| crystal | space group | case | method | remark | result |
|---|---|---|---|---|---|
| monoclinic Na₃BiCr₂Se₆ | C2/m | - | ML-DFT (r2SCAN) | - | m_h 1.17 m_0 |
| tetragonal MgSnP₂ (211) surface | I-42d | - | ML-DFT (r2SCAN) | - | ionization potential (IP) 5.28 eV |
| monoclinic Ca₂MgV₄Si₈O₂₂F₂ | C2/m | - | ML-r2SCAN+U | - | estimated energy band gap 2.40 eV |
| a-SiO₂/Ir₃Sc interface | - | - | ML-DFT (r2SCAN) | a learned potential made the glass; this method failed a lab check | EWF 4.05 eV |
| monoclinic BaSbO₃ | C2/m | - | ML-DFT (r2SCAN) | - | m_h 0.66 m_0 |
| orthorhombic MgPa₇Ni₄S₁₂ | Fmm2 | - | ML-r2SCAN+rVV10 | - | plasma energy ħω_p 1.21 eV |
| amorphous Zn70Sr16Ga14 oxide | - | - | ML-r2SCAN+rVV10 | a learned potential made the glass | density (d) 5.27 g/cc |
| monoclinic BaCr₅S₈ | C2/m | - | ML-hybrid DFT (HSE06) | - | estimated energy band gap 0.41 eV |
| rhombohedral ordered Cd₀.₂₅Zn₀.₇₅Te | R3m | - | ML-hybrid DFT (HSE06) | - | electronic dielectric constant 7.24 |
| hexagonal WC | P-6m2 | - | ML-DFT (r2SCAN) | - | α_V/3 at room temperature 3.6 ×10⁻⁶ K⁻¹ |
| monoclinic RbF·2H₂O | P2₁/c | native fluorine interstitial (Fᵢ) | ML-r2SCAN+rVV10 with HSE06 band edges | further charges may be stable | (0/−) thermodynamic transition level above the valence band edge 2.46 eV |
| Nd4B4O11F2 | C2/c | Te on F's site | ML-hybrid DFT (HSE06) | further charges may be stable; 4f levels left out | (0/−) thermodynamic transition level above the valence band edge 2.87 eV |
| junction between Al₀.₇₅In₀.₂₅P and AlP₀.₇₅As₀.₂₅, (001) orientation, at the in-plane lattice constant of GaAs | - | - | ML-HSE06 with spin–orbit coupling | this method failed a lab check | conduction band offset of the second layer with respect to the first layer -0.15 eV |
| Cu2SiSeS2 | Imm2 | S vacancy, in the growth that favours it most | ML-r2SCAN with HSE06 band edges | further charges may be stable | E_form (E_F at midgap) 1.62 eV |
| Fm-3m RbI(110) on P3121 BiPO4(10-10) | - | - | ML-r2SCAN+rVV10 | this method failed a lab check | work of interfacial separation 0.45 J/m^2 |
| tetragonal ordered Hg₀.₅Cd₀.₂₅Zn₀.₂₅S | I-42m | chromium at the zinc position (Cr_Zn) | ML-r2SCAN with HSE06 band edges | further charges may be stable | (+/0) thermodynamic transition level above the valence band edge 1.11 eV |
| stack of two Sc₂SbBr₂ monolayers | - | - | ML-r2SCAN+rVV10 | this method failed a lab check | interlayer separation energy 0.231 J/m^2 |
| junction between CaZrO₃ and PbZrO₃, (001) orientation, at the in-plane lattice constant of SrZrO₃ | - | - | an ML model of a dielectric-dependent hybrid with spin–orbit coupling | this method failed a lab check | valence band offset of the first layer with respect to the second layer -1.22 eV |
| MgEr on top of diamond(001) | - | - | ML-r2SCAN with HSE06 band edges | this method failed a lab check; 4f levels left out | electron injection barrier 4.41 eV |
| a-ZrO₂/Nb₃Ag interface, with 2 O/nm² at the interface | - | - | ML-DFT (r2SCAN) | a learned potential made the glass; this method failed a lab check | EWF 3.90 eV |
| tetragonal LiCuHgSiSe₄ | I-4 | - | ML-r2SCAN+rVV10 | - | estimated energy band gap 0.73 eV |
| monoclinic KSr₂NpO₆ | P2₁/c | - | ML-DFT (r2SCAN) | - | m_h 4.9 m_0 |
| tetragonal K₄AsP₃S₁₂ | P4₁22 | - | ML-r2SCAN+rVV10 | - | K_0 17.4 GPa |
| amorphous In80Si12Ge4Hf4 oxide | - | - | ML-r2SCAN+rVV10 | a learned potential made the glass | density (d) 6.41 g/cc |